Rough figures, taken from calculations and perturbed at random

## α-Al2O3 in R-3c, Cl on O's site next to a vacancy of O
approximate hybrid DFT (HSE06) results
binding energy (positive if they attract) (Cl_O(+1) + v_O(+1) → Cl_O–v_O(+2)): -0.26 eV